Rough figures, taken from calculations and perturbed at random

hafnium oxide (Pca2₁, #29), nickel hopping between interstitial positions, polar orthorhombic, +2 charge state, unpaired electrons: 2; approximate HSE06; Em along [0 0 1] 2.78 eV